{"formula": "Al–Si–O–N glass (25.5 at.% Al, 16.3 at.% Si, 32.6 at.% O and 25.6 at.% N)", "xc": "ML-r2SCAN+rVV10", "remark": "a learned potential made the glass", "energy of formation [eV/atom]": -2.2}
{"formula": "amorphous B29Si27Al27Fe17 oxide", "xc": "ML-r2SCAN+rVV10", "remark": "a learned potential made the glass", "energy of formation [eV/atom]": -2.8}
{"formula": "Lu23.2P12O64.8 glass", "xc": "ML-r2SCAN+rVV10", "remark": "a learned potential made the glass", "energy of formation [eV/atom]": -3.4}
{"formula": "B15.2Hf9.3Ta7.9Zr2.1O65.5 glass", "xc": "ML-r2SCAN+rVV10", "remark": "a learned potential made the glass", "energy of formation [eV/atom]": -3.0}
{"formula": "non-crystalline FeCoSiP (atomic ratio Fe:Co:Si:P = 75:11:5:9)", "xc": "ML-r²SCAN", "remark": "a learned potential made the glass", "energy of formation [eV/atom]": 0.0}
{"formula": "amorphous Au57B35La8 oxynitride with 40% N", "xc": "ML-r2SCAN+rVV10", "remark": "a learned potential made the glass", "energy of formation [eV/atom]": -1.3}
{"formula": "Hf22.7Ge10.7O66.7 glass", "xc": "ML-r2SCAN+rVV10", "remark": "a learned potential made the glass", "energy of formation [eV/atom]": -3.1}
{"formula": "Ta23.2Mg9.5O67.4 glass", "xc": "ML-r2SCAN+rVV10", "remark": "a learned potential made the glass", "energy of formation [eV/atom]": -3.0}